BaZnZr$_{2}$N$_{4}$ [#63] / ML-r2SCAN / hole mass 1.0 m_e
MnHf2TaN5 [P-1] / ML-HSE06 with spin-orbit coupling where it matters, averaged at 300 K, over all directions / mean hole mass in HSE06 1.9 mₑ
InI2Cl [C2] / ML-r2SCAN+rVV10 / hole mass 1.4 m_e
CeIrI$_{6}$ [#162] / ML-r2SCAN+U+rVV10 / hole mass 3.1 m_e
Cs$_{2}$(NO$_{2}$)(NO$_{3}$) [#46] / ML-r2SCAN / hole mass 12 m_e
Rb$_{2}$LiScH$_{6}$ [#225] / ML-r2SCAN / hole mass 1.1 m_e
Sb2TiO5 [C2/c] / ML-r2SCAN / hole mass 2.0 m_e
Sn2S9 [C2/c] / ML-r2SCAN+rVV10 / hole mass 2.6 m_e
bromine(III) fluoride (BrF$_{3}$) [#62] / ML-r2SCAN+rVV10 / hole mass 3 m_e
Cs$_{4}$Rb$_{2}$TeO$_{6}$ [#43] / ML-r2SCAN / hole mass 10 m_e
C$_{11}$H$_{9}$AuCl$_{3}$N [#2] / ML-r2SCAN+rVV10 / hole mass 6 m_e
LiTaWO$_{6}$ [#113] / ML-r2SCAN / hole mass 2.7 m_e
Sc$_{6}$PtSn$_{2}$S$_{14}$ [#143] / ML-r2SCAN / hole mass 4 m_e
Cd$_{4}$BeTe$_{5}$ [#82] / ML-r2SCAN+rVV10, averaged at 300 K / mean hole mass 0.6 mₑ
Rb2SeU3S8 [R3m] / ML-r2SCAN+rVV10 / hole mass 4 m_e
BaTi$_{3}$Ta$_{4}$O$_{17}$ [#4] / ML-r2SCAN / hole mass 7 m_e
Ca$_{2}$CoTeS$_{6}$ [#2] / ML-r2SCAN+U / hole mass 1.8 m_e
Hg$_{2}$TeI$_{2}$ [#166] / ML-r2SCAN+rVV10 / hole mass 0.8 m_e
Rb2TiO2Se [C2/c] / ML-r2SCAN / hole mass 2.0 m_e
Na$_{4}$LiCl$_{5}$ [#12] / ML-r2SCAN+rVV10 / hole mass 3.1 m_e
Si$_{12}$H$_{10}$Br$_{2}$N$_{6}$O$_{8}$ [#2] / ML-r2SCAN+rVV10 / hole mass 4 m_e
NaNdO$_{2}$ [#166] / ML-r2SCAN / hole mass 2.8 m_e
Si$_{3}$NiGe$_{3}$Pb$_{8}$O$_{21}$ [#5] / ML-r2SCAN / hole mass 7 m_e
GeI$_{2}$Br [#12] / ML-r2SCAN+rVV10 / hole mass 2.0 m_e